# Values estimated by a neural network (not simulated directly)

Formula, Theory, Interfacial energy per unit area (γ_int) [J/m^2]
BeCu on AlGaN2(000-1), ML-r2SCAN, 0.11